Machine-learning estimates, not calculations

monoclinic hafnium oxide, copper–lithium complex (Cu$_{i}$–Li$_{Hf}$) by ML-predicted HSE06 => E$_{bind}$ for Li$_{Hf}$′′′ + Cu$_{i}^{•}$ ⇌ (Li$_{Hf}$-Cu$_{i}$)′′ (energy cost of separating the pair) 1.91 eV
4H-SiC [P63mc], B on Si's site next to interstitial F by ML-predicted HSE06 => E$_{bind}$ for B$_{Si}$′ + F$_{i}^{•}$ ⇌ (B$_{Si}$-F$_{i}$)$^{×}$ (energy cost of separating the pair) 1.92 eV
cubic boron nitride, complex formed by the vanadium interstitial and a substitutional sodium impurity at the boron site by ML-predicted HSE06 => E$_{bind}$ for Na$_{B}$′ + vanadium$_{i}^{••}$ ⇌ (Na$_{B}$-vanadium$_{i}$)$^{•}$ (energy cost of separating the pair) 3.78 eV
α-alumina [R$\bar{3}$c, no. 167], vacancy–rhenium complex (VAl–ReAl) by estimated HSE06 => E$_{bind}$ for Re$_{Al}^{••}$ + v$_{Al}^{×}$ ⇌ (Re$_{Al}$-v$_{Al}$)$^{••}$ (energy cost of separating the pair) 2.61 eV